Estimated by a model fitted to DFT

Q: What does surrogate HSE06 hybrid DFT give for O on Si's site next to S on C's site in 4H-SiC [P63mc]?
A: The binding energy (positive if they attract) (O_Si(0) + S_C(+2) → O_Si–S_C(+2)) is 2.05 eV.

Task: estimate the ML-HSE06 hybrid DFT result for an Al monovacancy neighboring Al-site C (V_Al–C_Al) in aluminium nitride.
Answer: binding energy (positive if they attract) (C_Al(+1) + v_Al(-1) → C_Al–v_Al(0)) 2.06 eV

Q: What does ML-HSE06 hybrid DFT give for Ag on Zn's site next to interstitial F in wurtzite ZnO [P63mc]?
A: The binding energy (positive if they attract) (Ag_Zn(0) + F_i(0) → Ag_Zn–F_i(0)) is 0.75 eV.

Task: estimate the ML-estimated HSE06 hybrid DFT result for Ti on Ga's site next to Ti on Ga's site in beta-Ga2O3 [C2/m].
Answer: binding energy (positive if they attract) (Ti_Ga(0) + Ti_Ga(0) → Ti_Ga–Ti_Ga(0)) 0 eV

Q: What does ML-HSE06 hybrid DFT give for H in an interstitial position neighboring N-site F (Hᵢ–F_N) in c-boron nitride (remark: shallow levels aren't counted)?
A: The transition level above valence band (0/-1) is 5.02 eV.

Task: estimate the ML-predicted HSE06 hybrid DFT result for As on O's site next to Se on O's site in bixbyite In2O3 [Ia-3].
Answer: binding energy (positive if they attract) (As_O(+3) + Se_O(0) → As_O–Se_O(+3)) 0.92 eV

Q: What does ML-predicted HSE06 hybrid DFT give for K in an interstitial position neighboring Si-site K (Kᵢ–K_Si) in alpha-quartz silicon dioxide [P3₂21] (remark: shallow levels aren't counted)?
A: The transition level above valence band (0/-1) is 2.59 eV.

Task: estimate the estimated HSE06 hybrid DFT result for Cu on Zr's site next to Mn on Zr's site in monoclinic ZrO2 [P21/c] (remark: shallow levels aren't counted).
Answer: transition level above valence band (+2/+1) 0.44 eV

Q: What does estimated HSE06 hybrid DFT give for Se on O's site next to a vacancy of Zr in HfZrO4 [Pc] (an ordered alloy)?
A: The binding energy (positive if they attract) (Se_O(+2) + v_Zr(0) → Se_O–v_Zr(+2)) is 5.81 eV.

Task: estimate the ML-predicted HSE06 hybrid DFT result for Si-site Se neighboring Ge-site P (Se_Si–P_Ge) in zinc-blende GeSi [F-43m] (compositionally ordered alloy).
Answer: binding energy (positive if they attract) (P_Ge(+1) + Se_Si(0) + 2 e⁻ → P_Ge–Se_Si(-1)) 0.91 eV

Q: What does ML-HSE06 hybrid DFT give for La on Si's site next to interstitial O in diamond cubic Si [Fd-3m]?
A: The binding energy (positive if they attract) (La_Si(-1) + O_i(0) → La_Si–O_i(-1)) is 0.33 eV.

Task: estimate the surrogate HSE06 hybrid DFT result for La-site Si neighboring O-site C (Si_La–C_O) in hexagonal lanthanum(III) oxide.
Answer: binding energy (positive if they attract) (C_O(+6) + Si_La(+1) → C_O–Si_La(+7)) 0.93 eV

Q: What does ML-predicted HSE06 hybrid DFT give for Al-site Sn neighboring O-site Cl (Sn_Al–Cl_O) in θ-aluminium oxide [C2/m]?
A: The binding energy (positive if they attract) (Fermi level at the conduction band's bottom) is 0.89 eV.

Q: What does ML-predicted r2SCAN meta-GGA give for migration of the Br interstitial in zircon-type ZrSiO₄ [I4₁/amd] (q = -1)?
A: The migration barrier is 0.16 eV.

Q: What does ML-HSE06 hybrid DFT give for migration of the B interstitial in rutile germanium oxide [P4₂/mnm] (q = -1)?
A: The migration barrier is 1.7 eV.

Q: What does ML-predicted HSE06 hybrid DFT give for interstitial Cr next to interstitial F in monoclinic HfO2 [P21/c]?
A: The binding energy (positive if they attract) (between neutral defects) is 3.06 eV.

Q: What does surrogate HSE06 hybrid DFT give for a Ga-on-N antisite defect neighboring Ga-site Cd (Ga_N–Cd_Ga) in gallium(III) nitride (remark: shallow levels aren't counted)?
A: The transition level below conduction band (+1/0) is 1.15 eV.

Q: What does ML-predicted HSE06 hybrid DFT give for Ga-site W neighboring Ga-site Na (W_Ga–Na_Ga) in gallium(III) arsenide (remark: shallow levels aren't counted)?
A: The transition level above valence band (0/-1) is 0.92 eV.

Q: What does surrogate HSE06 hybrid DFT give for H in an interstitial position neighboring Se-site Ga (Hᵢ–Ga_Se) in zinc(II) selenide?
A: The binding energy (positive if they attract) (Fermi level at the conduction band's bottom) is -0.09 eV.

Q: What does ML-predicted HSE06 hybrid DFT give for Ga-site Ti neighboring Sb-site O (Ti_Ga–O_Sb) in gallium(III) antimonide?
A: The binding energy (positive if they attract) (between neutral defects) is 1.19 eV.

Task: estimate the ML-estimated HSE06 hybrid DFT result for migration of the S interstitial in fluorite-type calcium difluoride [Fm-3m] (q = 0).
Answer: migration barrier 0.71 eV

Q: What does ML-estimated HSE06 hybrid DFT give for Zn-site Ta neighboring Zn-site Sr (Ta_Zn–Sr_Zn) in indium gallium zinc oxide [P2/m] (compositionally ordered alloy)?
A: The binding energy (positive if they attract) (between neutral defects) is 0.12 eV.

Q: What does ML-HSE06 hybrid DFT give for a C vacancy neighboring a substitutional B dopant (V_C–B_C) in carbon [Fd-3m] (remark: shallow levels aren't counted)?
A: The transition level above valence band (0/-1) is 1.56 eV.

Task: estimate the estimated HSE06 hybrid DFT result for a substitutional Zn dopant neighboring a substitutional Ga dopant (Zn_Ge–Ga_Ge) in germanium.
Answer: binding energy (positive if they attract) (between neutral defects) -0.11 eV

Q: What does ML-estimated HSE06 hybrid DFT give for Cu-site W neighboring Cu-site Ga (W_Cu–Ga_Cu) in dicopper oxide [Pn-3m]?
A: The binding energy (positive if they attract) (Ga_Cu(+2) + W_Cu(+1) → Ga_Cu–W_Cu(+3)) is -0.98 eV.

Task: estimate the ML-estimated HSE06 hybrid DFT result for F on N's site next to Ge on Si's site in Si2N2O [Cmc21] (remark: shallow levels aren't counted).
Answer: transition level above valence band (0/-2) 5.08 eV

Task: estimate the ML-estimated HSE06 hybrid DFT result for P-site O neighboring Ga-site In (O_P–In_Ga) in gallium(III) phosphide (remark: shallow levels aren't counted).
Answer: transition level above valence band (+1/-1) 1.3 eV

Q: What does surrogate HSE06 hybrid DFT give for In on Mg's site next to Zn on Mg's site in MgO [Fm-3m] (remark: shallow levels aren't counted)?
A: The transition level below conduction band (0/-1) is 0.31 eV.

Q: What does ML-HSE06 hybrid DFT give for In-site Na neighboring As-site C (Na_In–C_As) in CuAu-I ordered As₂GaIn (compositionally ordered alloy)?
A: The binding energy (positive if they attract) (C_As(-1) + Na_In(0) + h⁺ → C_As–Na_In(0)) is 0.38 eV.

Task: estimate the estimated HSE06 hybrid DFT result for Y-site Sr neighboring Y-site B (Sr_Y–B_Y) in bixbyite yttrium(III) oxide (remark: shallow levels aren't counted).
Answer: transition level below conduction band (-1/-2) 0.22 eV

Q: What does surrogate r2SCAN meta-GGA give for V_C-mediated Ag_C diffusion in rock-salt titanium monocarbide [Fm-3m]?
A: The migration barrier is 4.7 eV.

Q: What does ML-estimated HSE06 hybrid DFT give for Li in an interstitial position neighboring In-site Li (Liᵢ–Li_In) in indium(III) phosphide (remark: shallow levels aren't counted)?
A: The transition level above valence band (0/-1) is 0.02 eV.